Learned estimates of DFT results for real and hypothetical materials (not first-principles results)

When an InxGa1−xAs (x = 0.125)/Hg0.125Zn0.125Cd0.3125Mg0.4375Se heterostructure on MgS0.5Se0.5(001) is calculated with ML-HSE06 + spin-orbit coupling, the predicted E_g(Hg0.125Zn0.125Cd0.3125Mg0.4375Se) is 1.95 eV.